Estimated by a model fitted to DFT

* tetragonal SnO₂(110) deposited on tetragonal AgAlTe₂(101): estimated r2SCAN+rVV10 ideal work of separation (W_sep) 1.3 J/m²
* cubic Mo₃Ge(100) deposited on cubic TbHg(100): estimated r2SCAN+rVV10 ideal work of separation (W_sep) 3.3 J/m²
* hexagonal BeO(101̄0) deposited on cubic TlCl(100): estimated r2SCAN+rVV10 ideal work of separation (W_sep) 0.2 J/m²
* orthorhombic IrGe(011) deposited on orthorhombic K₂PtS₂(001): estimated r2SCAN+rVV10 (remark: this method failed a lab check: work of separation) ideal work of separation (W_sep) 0.5 J/m²
* cubic NdZn(111) deposited on tetragonal CrO₂(101): estimated r2SCAN+rVV10 ideal work of separation (W_sep) 3.7 J/m²
* cubic Cu(111) deposited on tetragonal Hf₂Si(211): estimated r2SCAN+rVV10 ideal work of separation (W_sep) 3.5 J/m²
* Pnnm Zr2Se(100) on P21/m ZrS3(001): estimated r2SCAN+rVV10 (remark: this method failed a lab check: work of separation) ideal work of separation (W_sep) 1.1 J/m²
* TiSi₂(010) (Fddd) deposited on tetragonal MnF₂(100): estimated r2SCAN+rVV10 (remark: this method failed a lab check: work of separation) ideal work of separation (W_sep) 0.9 J/m²
* film of CuAu(101) on LaScO₃(001): estimated r2SCAN+rVV10 (remark: this method failed a lab check: a work of adhesion's change between two substrates) separation work 1.1 J/m²
* orthorhombic HfGe₂(021) deposited on orthorhombic BiCuS₂(001): estimated r2SCAN+rVV10 (remark: this method failed a lab check: work of separation) ideal work of separation (W_sep) 0.7 J/m²
* cubic Ni₃Si(110) deposited on monoclinic TaSb₂(101̄): estimated r2SCAN+rVV10 ideal work of separation (W_sep) 2.6 J/m²
* cubic LaBi(100) deposited on cubic AgSbF₆(100): estimated r2SCAN+rVV10 (remark: this method failed a lab check: work of separation) ideal work of separation (W_sep) 1.2 J/m²
* I4/mcm Hf2Ge(112) on Pm-3m ThTe(110): estimated r2SCAN+rVV10 ideal work of separation (W_sep) 2.5 J/m²
* film of Na(110) on Ti-terminated Ti₂SC(0001): estimated r2SCAN+rVV10 (remark: this method has passed no lab check, and failed one on pairs that react) separation work 1.2 J/m²
* cubic Th(110) deposited on TiSi₂(001) (Cmcm): estimated r2SCAN+rVV10 ideal work of separation (W_sep) 2.7 J/m²
* Pm-3m Ti3AlN(110) on Fm-3m NaI(100): estimated r2SCAN+rVV10 (remark: this method failed a lab check: work of separation) ideal work of separation (W_sep) 0.7 J/m²
* P4/mbm Nb3Si2(100) on Fm-3m Pt(100): estimated r2SCAN+rVV10 ideal work of separation (W_sep) 5.6 J/m²
* Ca(001) on PbWO4(101) (scheelite structure): estimated r2SCAN+rVV10 (remark: this method failed a lab check: a work of adhesion's change between two substrates) separation work 1.2 J/m²
* cubic Na(100) deposited on cubic BN(100): estimated r2SCAN+rVV10 (remark: this method failed a lab check: work of separation) ideal work of separation (W_sep) 1.7 J/m²
* I41/amd Sn(100) on Pnnm CrB4(100): estimated r2SCAN+rVV10 ideal work of separation (W_sep) 3 J/m²
* P63/mmc TiSe(10-10) on Fm-3m Au(100): estimated r2SCAN+rVV10 ideal work of separation (W_sep) 1.5 J/m²
* cubic LaMg₃(111) deposited on rhombohedral LiPb(101̄1): estimated r2SCAN+rVV10 ideal work of separation (W_sep) 1.6 J/m²
* hexagonal Ta₂GaC(0001) deposited on hexagonal NdGa₂(0001): estimated r2SCAN+rVV10 ideal work of separation (W_sep) 3.7 J/m²
* cubic Au(111) deposited on hexagonal TiSe(101̄0): estimated r2SCAN+rVV10 ideal work of separation (W_sep) 1.2 J/m²
* Fm-3m TbAs(100) on I-42d AgInS2(110): estimated r2SCAN+rVV10 (remark: this method failed a lab check: work of separation) ideal work of separation (W_sep) 0.8 J/m²
* hexagonal Ti₂GaN(0001) deposited on orthorhombic BaPdS₂(010): estimated r2SCAN+rVV10 (remark: this method failed a lab check: work of separation) ideal work of separation (W_sep) 3.2 J/m²
* P4bm Ba2TiSi2O8(100) on Pmc21 AlInN2(010) [wurtzite (10-10)]: estimated r2SCAN+rVV10 ideal work of separation (W_sep) 1.1 J/m²
* cubic BaSnO₃(110) deposited on cubic Ge(110): estimated r2SCAN+rVV10 ideal work of separation (W_sep) 1.7 J/m²
* cubic LaRh₂(111) deposited on rhombohedral LiRhO₂(0001): estimated r2SCAN+rVV10 (remark: this method failed a lab check: work of separation) ideal work of separation (W_sep) 2.3 J/m²
* P63/mmc C(0001) on R-3 MgPSe3(0001): estimated r2SCAN+rVV10 (remark: this method failed a lab check: work of separation) ideal work of separation (W_sep) 0.3 J/m²
* hexagonal LaGa₂(0001) deposited on tetragonal Ni₃P(110): estimated r2SCAN+rVV10 ideal work of separation (W_sep) 2.7 J/m²
* Os(0001) on LaGaO3(100) (orthorhombic perovskite structure): estimated r2SCAN+rVV10 (remark: this method failed a lab check: a work of adhesion's change between two substrates) separation work 1.6 J/m²